These notes report only estimates from a machine-learned model of what the named methods would give, not calculations or measurements. Some random noise has been added.

The interstitial-to-cluster binding energy that estimated HSE06 assigns to a single Ta interstitial bound to a vacancy whose nearest neighbours include four P in germanium (remark: all defects neutral) is 3.38 eV.
Note that the estimated HSE06 attachment energy (one extra neutral interstitial joining a neutral cluster, positive if bound) for the complex formed when one H atom in an interstitial position joins a vacant site bordered by one Te in substitutional positions in silicon is 2.19 eV.
Applied to one W atom in place of a host Si atom paired with Br substituting for Si at nearest-neighbour distance in SiGe, estimated HSE06 gives the neutral-pair binding energy as 1.7 eV.
For the pairwise binding energy of an interstitial C atom as a nearest neighbour of an extra O atom between lattice sites in germanium (remark: all defects neutral), estimated HSE06 yields 0.8 eV.
Next is N on the Si sublattice with the Pd interstitial as its nearest neighbour in SiGe (F-43m), where estimated HSE06 puts the neutral complex binding energy at 1.0 eV.
System: the nearest-neighbour configuration of an interstitial N atom and the Hf_Si substitutional defect in SiGe, ordered as zinc blende (the real alloy is random); functional: estimated HSE06; neutral-pair binding energy: 1.93 eV.
Our estimated HSE06 estimate of the pairwise binding energy for a pair of adjacent defects in silicon comprising S at an interstitial site and La substituting for Si (remark: all defects neutral) is about 2.16 eV.
This section concerns Sr occupying one Si site directly beside a single Zn atom replacing Si in Si (Fd-3m) (remark: all defects neutral), whose pairwise binding energy in estimated HSE06 is 1.84 eV.
For Ni at an interstitial site and Pt at a site normally held by Ge in adjacent positions in the germanium lattice, the binding energy (cost of moving the two defects far apart, all species neutral) expected from estimated HSE06 is 1.55 eV.
The estimated HSE06 data give the neutral-pair binding energy for interstitial F directly beside La occupying one Si site in SiGe as 1.6 eV.
Our estimated HSE06 estimate of the neutral-interstitial binding energy for the Li_i defect trapped by the Sn2V cluster in germanium is 1.02 eV.
Question: For the Cu interstitial and Sb at a site normally held by Ge on neighbouring sites in germanium, what is the complex binding energy (sum of the two neutral formation energies minus that of the neutral pair) in estimated HSE06? Answer: 0.5 eV.
